Estimated by a model fitted to DFT

## V₃B₄(001)/Mo₃Al₂C(100) stack
ML-predicted r2SCAN+rVV10 results
W_sep: 5.6 J m⁻²